# Values estimated by a neural network for materials that may not exist (not simulated directly)

* La2AgScSe5 (space group Cmc21): ML-r2SCAN+rVV10 direction-averaged phonon thermal conductivity of the isotopically pure crystal at 300 K from the Boltzmann transport equation with r2SCAN 1.2 W/(m·K)